Calculated results with some random noise added

Compound	Symmetry	System	Theory	Remark	Result
m-ZrO₂	-	complex formed by Sc replacing Zr and Nb replacing Zr (Sc_Zr–Nb_Zr)	approximate DFT-HSE06	-	binding energy of the complex for Nb_Zr⁺ + Sc_Zr⁰ ⇌ (Nb_Zr–Sc_Zr)⁺ (isolated defects minus complex) 0.34 eV
alpha-quartz SiO₂	No. 154	complex formed by an interstitial F atom and S replacing O (Fᵢ–S_O)	approximate DFT-HSE06	F_i can rearrange into a lower defect	binding energy of the complex for S_O⁰ + Fᵢ⁰ ⇌ (S_O–Fᵢ)⁰ (isolated defects minus complex) 1.78 eV
zinc-blende SiGe	No. 216	complex formed by a vacant Si site and B replacing Ge (Va_Si–B_Ge), ordered alloy structure	approximate DFT-HSE06	-	binding energy of the complex for p-type limit, EF = Ev (isolated defects minus complex) 0.62 eV
BN	No. 216	complex formed by C replacing B and C replacing B (C_B–C_B)	approximate DFT-HSE06	some electrons of C_B–C_B(-4) may be the host's own; C_B–C_B(-4) may not be converged	binding energy of the complex for C_B⁻ + C_B⁻ + 2 e⁻ ⇌ (C_B–C_B)⁴⁻ (isolated defects minus complex) 0.97 eV
C-type Y₂O₃	-	complex formed by Ge replacing Y and Ge replacing Y (Ge_Y–Ge_Y)	approximate DFT-HSE06	some electrons of Ge_Y–Ge_Y(-4) may be the host's own; the host may rearrange around Ge_Y–Ge_Y(-4); some electrons of Ge_Y(-2) may be the host's own	binding energy of the complex for Ge_Y²⁻ + Ge_Y²⁻ ⇌ (Ge_Y–Ge_Y)⁴⁻ (isolated defects minus complex) -0.38 eV
monoclinic HfO2	P21/c	In on Hf's site next to Mg on Hf's site	approximate DFT-HSE06	the host may rearrange around In_Hf–Mg_Hf(+1); the host may rearrange around Mg_Hf(+1)	binding energy of the complex for In_Hf⁰ + Mg_Hf⁺ ⇌ (In_Hf–Mg_Hf)⁺ (isolated defects minus complex) 0.35 eV
HfZrO₄	No. 7	complex formed by W replacing Hf and Al replacing Hf (W_Hf–Al_Hf), ordered alloy structure	approximate DFT-HSE06	-	binding energy of the complex for neutral defects (isolated defects minus complex) 2.99 eV
rhombohedral LaAlO₃	-	complex formed by Sr replacing La and F replacing O (Sr_La–F_O)	approximate DFT-HSE06	-	binding energy of the complex for neutral defects (isolated defects minus complex) 4.92 eV
tetragonal SrTiO₃	-	complex formed by an interstitial H atom and a vacant O site (Hᵢ–Va_O)	approximate DFT-HSE06	sensitive to the host's soft mode; the perfect host can distort, which the reference lacks	binding energy of the complex for EF = Ev + Eg/2 (isolated defects minus complex) -0.14 eV
bixbyite In₂O₃	-	complex formed by Zr replacing In and Hf replacing In (Zr_In–Hf_In)	approximate DFT-HSE06	-	binding energy of the complex for Hf_In⁺ + Zr_In⁺ ⇌ (Hf_In–Zr_In)²⁺ (isolated defects minus complex) 0.36 eV
alpha-Al2O3	R-3c	F on O's site next to Zr on Al's site	approximate DFT-HSE06	some electrons of F_O–Zr_Al(-3) may be the host's own	binding energy of the complex for F_O⁻ + Zr_Al⁻ + e⁻ ⇌ (F_O–Zr_Al)³⁻ (isolated defects minus complex) 2.7 eV
zircon-type ZrSiO₄	-	zirconium–oxygen divacancy (Va_Zr–Va_O)	approximate DFT-HSE06	v_Zr(-4) may not be converged	binding energy of the complex for Va_O²⁺ + Va_Zr⁴⁻ ⇌ (Va_O–Va_Zr)²⁻ (isolated defects minus complex) 3.39 eV
Si	-	complex formed by a Zn substitutional and a Te substitutional (Zn_Si–Te_Si)	approximate DFT-HSE06	-	binding energy of the complex for neutral defects (isolated defects minus complex) 3.71 eV
wurtzite ZnO	P63mc	N on O's site next to Sn on Zn's site	approximate DFT-HSE06	-	binding energy of the complex for N_O⁻ + Sn_Zn²⁺ ⇌ (N_O–Sn_Zn)⁺ (isolated defects minus complex) 1.8 eV
C	No. 227	complex formed by an O substitutional and a Ge substitutional (O_C–Ge_C)	approximate DFT-HSE06	-	binding energy of the complex for Ge_C⁰ + O_C²⁻ ⇌ (Ge_C–O_C)²⁻ (isolated defects minus complex) 3.11 eV
2H-WSe2	P63/mmc	P on Se's site next to Ta on W's site	approximate DFT-HSE06	-	binding energy of the complex for P_Se⁻ + Ta_W⁻ ⇌ (P_Se–Ta_W)²⁻ (isolated defects minus complex) -0.83 eV
β-Si₃N₄	-	complex formed by an interstitial O atom and Hf replacing Si (Oᵢ–Hf_Si)	approximate DFT-HSE06	-	binding energy of the complex for neutral defects (isolated defects minus complex) 1.15 eV
GaN	-	complex formed by C replacing N and B replacing Ga (C_N–B_Ga)	approximate DFT-HSE06	-	binding energy of the complex for B_Ga⁰ + C_N⁰ ⇌ (B_Ga–C_N)⁰ (isolated defects minus complex) 0.43 eV
β-Ga2O3	C2/m	N on O's site next to interstitial H	approximate DFT-HSE06	N_O–H_i(+5) may not be converged	binding energy of the complex for N_O⁴⁺ + Hᵢ⁺ ⇌ (N_O–Hᵢ)⁵⁺ (isolated defects minus complex) -0.9 eV
InGaZnO₄	No. 10	zinc–oxygen divacancy (Va_Zn–Va_O), ordered alloy structure	approximate DFT-HSE06	-	binding energy of the complex for n-type limit, EF = Ec (isolated defects minus complex) 0.97 eV
wurtzite AlN	P63mc	Li on Al's site next to S on N's site	approximate DFT-HSE06	-	binding energy of the complex for neutral defects (isolated defects minus complex) 5.91 eV
α-SnO	-	complex formed by an interstitial H atom and Ga replacing Sn (Hᵢ–Ga_Sn)	approximate DFT-HSE06	-	binding energy of the complex for Ga_Sn⁻ + Hᵢ⁺ ⇌ (Ga_Sn–Hᵢ)⁰ (isolated defects minus complex) 1.92 eV
GaAs	-	complex formed by Si replacing As and Ga on the As site (Si_As–Ga_As)	approximate DFT-HSE06	-	binding energy of the complex for Ga_As⁻ + Si_As⁻ ⇌ (Ga_As–Si_As)²⁻ (isolated defects minus complex) 0.26 eV
MgO	-	oxygen divacancy (Va_O–Va_O)	approximate DFT-HSE06	-	binding energy of the complex for Va_O²⁺ + Va_O²⁺ ⇌ (Va_O–Va_O)⁴⁺ (isolated defects minus complex) -1.68 eV